| formula | space group | functional | imaginary dielectric function ε2 (interband only) at 1.25 eV |
|---|---|---|---|
| RhNb₈ | I4/mmm | ML-r²SCAN | 45 |